Task: estimate the ML-r2SCAN result for Au2HfIn [Fm-3m].
Answer: plasma frequency ω_p 6.00 eV